| Compound | Space group | System | Method | Adsorption energy of CO by BEEF-vdW [eV] |
|---|---|---|---|---|
| Cu3FeS4 | P3m1, trigonal | (10-10)-oriented surface | ML-BEEF-vdW, on RPBE's structures | -0.46 |